Within ML-r2SCAN shifted to the HSE06 gap, AgNOF₄ [P2₁/c, monoclinic] is found to have an estimated energy difference ΔE (absorption onset minus band gap) of 0.102 eV.
Within ML-r2SCAN shifted to the HSE06 gap, Ba2LaAlO5 [I4/mcm] is found to have an estimated energy difference ΔE (absorption onset minus band gap) of 0.499 eV.
CsCeNiS3 [P3] was studied in ML-r2SCAN+rVV10 shifted to the HSE06 gap, where its estimated energy difference ΔE (absorption onset minus band gap) equals 0.048 eV.
N₁₄H₁₈Nb [P1̄, triclinic] was studied in ML-r2SCAN+rVV10 shifted to the HSE06 gap, where its estimated energy difference ΔE (absorption onset minus band gap) equals 0.167 eV.
Within ML-r2SCAN+rVV10 shifted to the HSE06 gap, Zn₄CSe₄N₃ [P2₁/c, monoclinic] is found to have an estimated energy difference ΔE (absorption onset minus band gap) of 0.204 eV.
Within ML-r2SCAN+U shifted to the HSE06 gap, BaTi2Cr3Cu2O16 [P212121] is found to have an estimated energy difference ΔE (absorption onset minus band gap) of 0.059 eV.
Within ML-r2SCAN shifted to the HSE06 gap, GaTaO₄ (gallium orthotantalate) [I4₁/a, tetragonal] is found to have an estimated energy difference ΔE (absorption onset minus band gap) of 0.172 eV.
Bi₂Ba₂O₂Se₃ [C2/m, monoclinic] was studied in ML-r2SCAN shifted to the HSE06 gap, where its estimated energy difference ΔE (absorption onset minus band gap) equals 0.115 eV.